Estimates from a network trained on simulations for real and hypothetical materials (not calculations)

compound  symmetry  case  functional  formation energy [eV]
Zr₃Ti₂SnO₆  P1  V(Ti)⁰ defect, Ti-rich  ML-DFT (r2SCAN)  1.60
BaYCuTe₂S  Cmcm  V(Ba)⁰ defect, Ba-rich  ML-r²SCAN+rVV10  5.41
FeCo₂Hg₃  P4/mmm  V(Fe)⁰ defect, Fe-rich  ML-DFT (r2SCAN)  0.22
Tm₃GeN  Cmcm  V(N)⁰ defect, N-rich  ML-DFT (r2SCAN)  4.49